Estimates only: a machine-learned model predicted what each named method would give, and no value below is a calculation or measurement. Some random noise has been added.

With ML-predicted HSE06, the pair binding energy (energy of the isolated neutral defects minus that of the neutral pair) for monolayer WS2 containing the Zn-on-W substitution and C at a site normally held by S as nearest neighbours is 1.20 eV.
The ML-predicted HSE06 number for the defect binding energy (pair and separate parts all uncharged, positive means bound) of the 1NN complex of an interstitial Ag atom with Ta on a host lattice site in silicon is 1.2 eV.
The ML-predicted HSE06 functional places the pair binding energy (neutral charge states, negative if unbound) for the 1NN complex of a single Sb atom replacing Ge with interstitial Al in SiGe, ordered as zinc blende (the real alloy is random) at 0.06 eV.
For P occupying one Si site at the interface of Mo on Si(001) (remark: an idealized interface), the segregation energy (final minus initial energy as the dopant leaves the semiconductor interior for the best interface site) expected from ML-predicted r2SCAN is -0.5 eV.
Our ML-predicted r2SCAN estimate of the segregation energy per dopant atom for an interface between Gd3Si5 and Ge(110) containing a single H interstitial (remark: an idealized interface) is -2.0 eV.
The ML-predicted HSE06 value of the binding energy (drop in energy from two distant neutral defects to one neutral pair) for a defect pair in WS2 (P63/mmc) with Nb at a site normally held by W next to the Br_S substitutional defect is 1.4 eV.
With exchange and correlation described by ML-predicted r2SCAN+rVV10, the work of separation after relaxation for β-YF3-type YF3(010) covered first with 3.6e14 atoms/cm² of Cl and then with In(101) (remark: this method failed a lab check: a work of adhesion's change between two substrates) is 0.4 J/m2.
